Machine-learning estimates:

La₃Er₂In₂Co₃Cu₂ (Cmcm, orthorhombic) / ML-DFT (r2SCAN) / ε2 at 1.25 eV excluding the intraband (Drude) term: 30
Mg₆Zn₅In (I4/mcm, tetragonal) / ML-DFT (r2SCAN) / ε2 at 1.25 eV excluding the intraband (Drude) term: 37
V20GaAg3As6C4O3 (Imm2) / ML-DFT (r2SCAN) / ε2 at 1.25 eV excluding the intraband (Drude) term: 35
Sr₂IrZn₂ (C2/c, monoclinic) / ML-DFT (r2SCAN) / ε2 at 1.25 eV excluding the intraband (Drude) term: 20
ScNi₃ (R3̄m, rhombohedral) / ML-DFT (r2SCAN) / ε2 at 1.25 eV excluding the intraband (Drude) term: 44
Mg₃Pt₂Si (Ibam, orthorhombic) / ML-DFT (r2SCAN) / ε2 at 1.25 eV excluding the intraband (Drude) term: 30
SrFe₂Ir₃ (P6/mmm, hexagonal) / ML-DFT (r2SCAN) / ε2 at 1.25 eV excluding the intraband (Drude) term: 45
Mg₆Pd₅Bi (Immm, orthorhombic) / ML-DFT (r2SCAN) / ε2 at 1.25 eV excluding the intraband (Drude) term: 26
Ba₅RuBi₄ (P4/mmm, tetragonal) / ML-DFT (r2SCAN) / ε2 at 1.25 eV excluding the intraband (Drude) term: 14
Ba₃Er₂Nb₃Cu₈Si₂ (R3̄m, rhombohedral) / ML-DFT (r2SCAN) / ε2 at 1.25 eV excluding the intraband (Drude) term: 24
Sc₆In₂CO (Fm3̄m, cubic) / ML-DFT (r2SCAN) / ε2 at 1.25 eV excluding the intraband (Drude) term: 12
Ca3Ru2Pd2Ge4 (Immm) / ML-DFT (r2SCAN) / ε2 at 1.25 eV excluding the intraband (Drude) term: 23